These calculated values have been blurred a little, so none is exact.

Applied to MgAl2S4 on ZrNCl (remark: this method failed a lab check: barrier for holes), approximate r2SCAN+rVV10 with HSE06 band edges gives the valence band discontinuity ΔEv (positive if higher in ZrNCl) as -1.38 eV.
For a system consisting of a PtSeTe/HfSeS van der Waals heterostructure (remark: unreliable, as it has next to no gap; this method failed a lab check: barrier for holes), the approximate r2SCAN+rVV10 with HSE06 band edges valence band discontinuity ΔEv (positive if higher in HfSeS) is -1.02 eV.
The approximate r2SCAN+rVV10 with HSE06 band edges result for the valence band discontinuity ΔEv (positive if higher in MoSeTe) of SnO on MoSeTe (remark: this method failed a lab check: barrier for holes) is about 0.8 eV.
In the case of a PbO/In2Se3-tet van der Waals heterostructure (remark: this method failed a lab check: barrier for holes), the valence band discontinuity ΔEv (positive if higher in In2Se3-tet) from approximate r2SCAN+rVV10 with HSE06 band edges is 0.3 eV.
Approximate r2SCAN+rVV10 with HSE06 band edges puts the valence band discontinuity ΔEv (positive if higher in ZrSe3) for LaOBr on ZrSe3 (remark: this method failed a lab check: barrier for holes) at 2.1 eV.
With exchange and correlation described by approximate r2SCAN+rVV10 with HSE06 band edges, the valence band discontinuity ΔEv (positive if higher in Mo0.75W0.25Te2) for a ZrSe2/MoxW1−xTe2 (x = 0.75) van der Waals heterostructure (remark: unreliable, as it has next to no gap; this method failed a lab check: barrier for holes) is 0.83 eV.
The valence band discontinuity ΔEv (positive if higher in In2Se3-tet) that approximate r2SCAN+rVV10 with HSE06 band edges assigns to WS2 on In2Se3-tet (remark: this method failed a lab check: barrier for holes) is 0.95 eV.
In the case of a LaOI/BiOCl van der Waals heterostructure (remark: this method failed a lab check: barrier for holes), the valence band discontinuity ΔEv (positive if higher in BiOCl) from approximate r2SCAN+rVV10 with HSE06 band edges is about -1.31 eV.
Next is a ZrNCl/SbI3 van der Waals heterostructure (remark: this method failed a lab check: barrier for holes), where approximate r2SCAN+rVV10 with HSE06 band edges puts the valence band discontinuity ΔEv (positive if higher in SbI3) at about 1.1 eV.
Result for MoSSe on WTeSe (remark: this method failed a lab check: barrier for holes), approximate r2SCAN+rVV10 with HSE06 band edges level, valence band discontinuity ΔEv (positive if higher in WTeSe): about 0.60 eV.
In this work, the valence band discontinuity ΔEv (positive if higher in HfSeS) for a MoSeS/HfSeS van der Waals heterostructure (remark: this method failed a lab check: barrier for holes) at the approximate r2SCAN+rVV10 with HSE06 band edges level is about -0.11 eV.
The approximate r2SCAN+rVV10 with HSE06 band edges valence band discontinuity ΔEv (positive if higher in SnSe2) for a ZrS2/SnSe2 van der Waals heterostructure (remark: this method failed a lab check: barrier for holes) is about 1.19 eV.
Question: For MgI2 on HfS2 (remark: this method failed a lab check: barrier for holes), what is the valence band discontinuity ΔEv (positive if higher in HfS2) in approximate r2SCAN+rVV10 with HSE06 band edges? Answer: -0.47 eV.
Turning to a HfSSe/Sb2Te3 van der Waals heterostructure (remark: this method failed a lab check: barrier for holes), the approximate r2SCAN+rVV10 with HSE06 band edges valence band discontinuity ΔEv (positive if higher in Sb2Te3) amounts to about 1.04 eV.
If you need the valence band discontinuity ΔEv (positive if higher in Mo0.75W0.25S2) for MoSeS on Mo0.75W0.25S2 (remark: this method failed a lab check: barrier for holes), approximate r2SCAN+rVV10 with HSE06 band edges gives 0.39 eV.
Based on approximate r2SCAN+rVV10 with HSE06 band edges, the valence band discontinuity ΔEv (positive if higher in SiH) for an InOCl/SiH van der Waals heterostructure (remark: this method failed a lab check: barrier for holes) is estimated at 3.22 eV.
